{"formula": "interface of In0.1875Al0.125Ga0.6875As with gallium arsenide grown on InP(001)", "xc": "ML-HSE06 + spin-orbit coupling", "remark": "this method failed a lab check", "Ev(first layer) - Ev(second layer) [eV]": -0.13}
{"formula": "interface of In0.375Ga0.625P with Al0.25Ga0.75As0.25P0.75 grown on ZnSe(001)", "xc": "ML-HSE06 + spin-orbit coupling", "remark": "this method failed a lab check", "Ev(first layer) - Ev(second layer) [eV]": -0.08}